Estimates from a network trained on simulations for materials that may not exist (not simulated directly):

With ML-HSE06, we obtain for As1 Br4 Mn1 (P2/m, #10) a predicted energy gap of 3.08 eV. With ML-HSE06, we obtain for LuCu3O6 (lutetium copper oxide) (C2/m, #12) a predicted energy gap of 1.72 eV. Calculations on Cs2NaInF6 (Fm-3m) with an ML model of an optimally tuned hybrid with spin-orbit coupling yield a predicted energy gap of 10.85 eV. Calculations on Ca2 Cs10 La3 Np5 O30 (P-6m2, #187) with ML-HSE06 yield a predicted energy gap of 2.53 eV. Calculations on Al4 Lu2 O12 Sb1 Sc1 (P1, #1) with ML-HSE06 yield a predicted energy gap of 4.61 eV. With ML-HSE06, we obtain for NaFe(HSO4)(SO4)·2H2O (P1) a predicted energy gap of 4.34 eV. With ML-HSE06, we obtain for KIn(CO3)2 (R-3) a predicted energy gap of 5.40 eV. With ML-HSE06, we obtain for NdBiBr (neodymium bismuth bromide) (P4/nmm, #129) (remark: 4f levels left out) a predicted energy gap of 0.00 eV. With ML-HSEsol, we obtain for Rb2Al2ZnTe5 (rubidium aluminum zinc telluride) (Cmmm, #65) a predicted energy gap of 2.29 eV. Calculations on Al2 Se1 Te2 (Imm2, #44) with ML-evGW0 yield a predicted energy gap of 3.33 eV. With ML-HSE06, we obtain for IrTaO5 (P-31c) a predicted energy gap of 0.05 eV. With ML-HSE06, we obtain for Zr2TiTe6 (zirconium titanium telluride) (C2/m, #12) a predicted energy gap of 0.00 eV. With ML-HSE06, we obtain for Ba3Dy2O6 (barium dysprosium oxide) (I4/mmm, #139) (remark: 4f levels left out) a predicted energy gap of 3.90 eV. Calculations on Ba2TiNiO6 (Fm-3m) with ML-HSE06 yield a predicted energy gap of 1.50 eV. Calculations on zinc tin antimonide (P-4m2, #115) with ML-HSEsol yield a predicted energy gap of 0.15 eV. With ML-HSE06, we obtain for Ag4 Br2 Cl1 H1 (I-42m, #121) a predicted energy gap of 1.90 eV.